To the reader: each result here is what a machine-learned model estimates the named functional would give, not a calculation or measurement. Some random noise has been added.

Going by ML-estimated r2SCAN, the segregation energy per dopant atom for interstitial W at the interface of NiGe (MnP type) on Si(110) (remark: an idealized interface) should be -2.4 eV.
We consider Ni substituting for Si adjacent to Ru at an interstitial site in SiGe, ordered as zinc blende (the real alloy is random), for which the ML-estimated HSE06 pair binding strength (energy by which the neutral pair lies below its separate neutral constituents) is 2.11 eV.
The predicted pairwise binding energy for the first-neighbour pair formed by a vacancy left by a missing Cd atom and the Se_Te substitutional defect in CdTe (F-43m) (remark: all defects neutral), using ML-estimated HSE06, is 0.1 eV.
Method: ML-estimated HSE06; property: pairing energy (isolated neutral defects minus neutral pair, positive if bound); structure: the centre in Al2O3 (R-3c) resulting from the capture of the Sc_i defect by a single O vacancy; value: about 3.57 eV.
According to ML-estimated r2SCAN, the relaxed work of separation (impurity left on the energetically preferred surface) for the Ta(110)/AlF3(01-12) (rhombohedral trifluoride structure) interface with B at a coverage of 0.58 ML (remark: not checked against measurements) equals 0.5 J/m2.
Q: What is the ML-estimated HSE06 neutral-interstitial binding energy for a single Ni interstitial held at a vacancy decorated with four Ga on adjacent substitutional sites in germanium? A: 2.54 eV.
For the interfacial work of separation for a film of Pd(111) on delafossite-type PtCoO2(11-20) with F at a coverage of 3/4 ML at the interface (remark: this method has passed no lab check, and failed one on pairs that react), the ML-estimated r2SCAN+rVV10 value is 2.74 J/m2.
Within the ML-estimated HSE06 approximation, the neutral-interstitial binding energy for the Co_i defect held at the dopant-decorated vacancy C3V in silicon takes the value 2.2 eV.
Here the binding energy (separated minus paired, all defects neutral) for substitutional Ru on the Ca site paired with an interstitial Hf atom at nearest-neighbour distance in CaF2 (Fm-3m) is given by ML-estimated HSE06 as about 3.84 eV.
The table lists the ML-estimated HSE06 defect-pair binding energy (all species neutral, positive for attraction) for Al at an interstitial site as a nearest neighbour of a single O interstitial in monoclinic HfO2 as 4.83 eV.
Applied to the B_i defect at the interface between ZrW2 and Si(001) (remark: an idealized interface), ML-estimated r2SCAN gives the bulk-to-interface transfer energy (dopant energy at the best interface site minus that in the semiconductor) as about -3.6 eV.
In this work, the defect-pair binding energy for the first-neighbour pair formed by a single P atom replacing O and substitutional W on the Cu site in cuprite Cu2O (remark: all defects neutral) at the ML-estimated HSE06 level is 1.2 eV.
With exchange and correlation described by ML-estimated HSE06, the binding energy (separated minus paired, all defects neutral) for a vacancy left by a missing Ti atom with the Mo_Ti substitutional defect as its nearest neighbour in rutile TiO2 is 3.04 eV.
The short answer is that the ML-estimated r2SCAN+rVV10 relaxed interfacial work of separation for Ag(111) on Mo-ended CuAl2-type Mo2B(001) with a sheet density of 1.4e15 Ti atoms per cm² trapped beneath the film (remark: this method has passed no lab check, and failed one on pairs that react) is about 3.5 J/m².
Turning to monolayer MoS2 containing the Sb_S substitutional defect and N occupying one S site as nearest neighbours, the ML-estimated HSE06 association energy (energy released on pairing, with all species neutral) amounts to 1.3 eV.
For the pair binding energy (neutral charge states, negative if unbound) of substitutional Mg on the Ge site and an interstitial Ta atom on neighbouring sites in SiGe, ML-estimated HSE06 yields 1.91 eV.
